Rough figures, taken from calculations and perturbed at random

low quartz (silicon(IV) oxide), fluorine–zirconium complex (F_O–Zr_Si) by approximate hybrid DFT (HSE06) → binding energy (positive if they attract) (F_O(+1) + Zr_Si(0) → F_O–Zr_Si(+1)) 1.23 eV
aluminium nitride, boron–nitrogen complex (B_Al–Nᵢ) by approximate hybrid DFT (HSE06) → binding energy (positive if they attract) (B_Al(+1) + N_i(+2) → B_Al–N_i(+3)) 2.25 eV
wurtzite GaN (P63mc), In on Ga's site next to In on Ga's site by approximate hybrid DFT (HSE06) → binding energy (positive if they attract) (between neutral defects) -0.09 eV
rutile (titanium(IV) oxide), vacancy–vacancy complex (V_O–V_Ti) by approximate hybrid DFT (HSE06) (remark: sensitive to the host's soft mode; the host may rearrange around v_O–v_Ti(0); the host may rearrange around v_Ti(0)) → binding energy (positive if they attract) (between neutral defects) 5.42 eV